ScS2Te3 (Cmcm); ML-r²SCAN+D4; bulk elastic modulus: 23.0 GPa
orthorhombic Y$_{2}$GaPt$_{5}$ (Pbam, orthorhombic); ML-DFT-r2SCAN; plasma energy ħω_p: 3.14 eV
rhombohedral Be$_{2}$BaRb$_{2}$H$_{8}$ (R-3m, rhombohedral); ML-DFT-r2SCAN; effective mass of holes: 2.34 m₀
Sc2Ge2O7 (P1); ML-DFT-HSE06; electronic contribution to the dielectric constant: 3.53
Tc impurity in Co at T = 550 K; ML-DFT-r2SCAN; segregation free energy at grain boundaries (ΔF$_{seg}$): -0.24 eV
Hg4ZnS5 (R3m), neutral S vacancy, S-rich; ML-DFT-r2SCAN; formation energy E$_{f}$: 1.02 eV
bilayer PbBi2Te2S2; ML-r²SCAN+rVV10 (remark: this method failed a lab check); work of adhesion: 0.291 J/m^2
TaGa3 (P-1); ML-PBEsol + spin-orbit coupling; electron-phonon resistivity at 300 K: 41.6 μΩ cm
β-(Al$_{0.25}$Ga$_{0.75}$)$_{2}$O$_{3}$/β-Al$_{0.75}$In$_{0.25}$GaO$_{3}$ heterojunction on a (−201) β-AlGaO$_{3}$ substrate; an ML model of a dielectric-dependent hybrid + spin-orbit coupling (remark: this method failed a lab check); VBO (β-Al$_{0.5}$Ga$_{1.5}$O$_{3}$ relative to β-Al$_{0.75}$In$_{0.25}$GaO$_{3}$): -0.15 eV
MgF2 (Pnma); ML-r²SCAN+U; bulk elastic modulus: 77 GPa
rhombohedral Tb$_{4}$In$_{9}$Ni$_{2}$Ge$_{6}$Rh$_{2}$ (R-3m, rhombohedral); ML-r²SCAN+rVV10; heat of formation: -0.53 eV atom⁻¹
tetragonal AlInBaTe$_{4}$ (P4/nbm, tetragonal); ML-r²SCAN+rVV10 (remark: without LO-TO splitting); maximum zone-center phonon frequency (no LO-TO splitting): 323 cm-1
monoclinic FeCu$_{8}$Y$_{3}$Sr$_{6}$O$_{22}$ (P2/m, monoclinic); ML-r²SCAN+U; shear modulus: 69 GPa
orthorhombic NbBa$_{3}$LiO$_{6}$ (Pmm2, orthorhombic); ML-DFT-r2SCAN; static ε$_{r}$: 25.9
LuN(100)/tetragonal Ni$_{3}$Si(100); ML-r²SCAN+rVV10 (remark: this method failed a lab check); interfacial work of separation: 2.63 J/m^2
orthorhombic FeGe$_{3}$(311) slab (Cmce, orthorhombic); ML-DFT-r2SCAN; specific surface energy: 0.89 J/m^2
amorphous Nb26Fe23P38Al13; ML-DFT-r2SCAN (remark: a learned potential made the glass); mass density (ρ): 5.98 g cm⁻³
In(101)/Ti-ended TiB$_{2}$(0001) (aluminium diboride structure) interface; ML-r²SCAN+rVV10 (remark: this method failed a lab check); interfacial work of separation: 3.25 J/m^2
monoclinic MgGeO$_{3}$(110) slab (C2/c, monoclinic); ML-DFT-r2SCAN; ionization potential (IP): 7.21 eV
TiWO5 (P4/n), (111) surface; ML-DFT-r2SCAN; H adsorption energy (r2SCAN): -0.08 eV
amorphous Al63Si37 oxynitride with 35% N; ML-r²SCAN+rVV10 (remark: a learned potential made the glass); E$_{form}$: -2.40 eV atom⁻¹
Hf4Cu2Hg6Sb3O19 (P-4m2); ML-DFT-r2SCAN; plasma energy ħω_p: 1.54 eV
Li2CaBi3O11 (P-1); ML-r²SCAN+rVV10; heat of formation: -1.31 eV atom⁻¹
cubic TbSr$_{2}$SbO$_{6}$ (Fm-3m, cubic); ML-DFT-r2SCAN; bulk elastic modulus: 148 GPa